Values estimated by a neural network for possibly hypothetical materials.

According to ML-r2SCAN meta-GGA, the (110) surface of LaAlSn2 in P21/m has a workfunction of 3.71 eV.
According to ML-r2SCAN meta-GGA, Nb9Mo8Au3 in Cmme has a compression modulus of 209 GPa.